{"formula": "BaAu2Se2", "sg": "I41/amd", "xc": "ML-r²SCAN+rVV10", "remark": "without LO-TO splitting", "top zone-centre optical mode [cm-1]": 246}
{"formula": "monoclinic NaAl2CrTi2S8", "sg": "Cm", "xc": "ML-r²SCAN+U", "remark": "without LO-TO splitting", "top zone-centre optical mode [cm-1]": 444}
{"formula": "hexagonal La3AgSiTe7", "sg": "P6_3", "xc": "ML-r2SCAN", "remark": "without LO-TO splitting", "top zone-centre optical mode [cm-1]": 351}
{"formula": "Sr2N2F", "sg": "C2/c", "xc": "ML-r2SCAN", "remark": "without LO-TO splitting", "top zone-centre optical mode [cm-1]": 1290}
{"formula": "hexagonal Sc4Mn6CoNi", "sg": "P6mm", "xc": "ML-r2SCAN", "remark": "without LO-TO splitting", "top zone-centre optical mode [cm-1]": 319}
{"formula": "monoclinic Na2Cu2TeO6", "sg": "C2/m", "xc": "ML-r2SCAN", "remark": "without LO-TO splitting", "top zone-centre optical mode [cm-1]": 651}
{"formula": "orthorhombic AuCoGeS4", "sg": "Imma", "xc": "ML-r2SCAN", "remark": "without LO-TO splitting", "top zone-centre optical mode [cm-1]": 407}
{"formula": "triclinic B2Ta2O7F2", "sg": "P1", "xc": "ML-r2SCAN", "remark": "without LO-TO splitting", "top zone-centre optical mode [cm-1]": 1363}
{"formula": "Rb3CaH5", "sg": "I4/mcm", "xc": "ML-r2SCAN", "remark": "without LO-TO splitting", "top zone-centre optical mode [cm-1]": 1202}
{"formula": "LiAl7O2N6", "sg": "Pmc21", "xc": "ML-r2SCAN", "remark": "without LO-TO splitting", "top zone-centre optical mode [cm-1]": 871}
{"formula": "triclinic Mn3Mo2BrCl5O6", "sg": "P-1", "xc": "ML-r²SCAN+U", "remark": "without LO-TO splitting", "top zone-centre optical mode [cm-1]": 864}
{"formula": "monoclinic Mn2FeCuNiSbO6", "sg": "P2_1/m", "xc": "ML-r²SCANh", "remark": "without LO-TO splitting", "top zone-centre optical mode [cm-1]": 652}
{"formula": "monoclinic ZnHfNb2O8", "sg": "P2", "xc": "ML-HSE06", "remark": "without LO-TO splitting", "top zone-centre optical mode [cm-1]": 860}
{"formula": "Sb5O9", "sg": "P-1", "xc": "ML-r²SCAN+U", "remark": "without LO-TO splitting", "top zone-centre optical mode [cm-1]": 790}
{"formula": "CuPdSn", "sg": "I4/mmm", "xc": "ML-r2SCAN", "remark": "without LO-TO splitting", "top zone-centre optical mode [cm-1]": 198}
{"formula": "triclinic Li2Mg(SeO4)2·2H2O", "sg": "P-1", "xc": "ML-r2SCAN", "remark": "without LO-TO splitting", "top zone-centre optical mode [cm-1]": 3562}